Ir3Ga4 [Ia-3d, no. 230]; ML-r²SCAN; states at the Fermi level: 0.430 per eV per atom
In4Al3 [I4/mmm, no. 139]; ML-r²SCAN; states at the Fermi level: 0.408 per eV per atom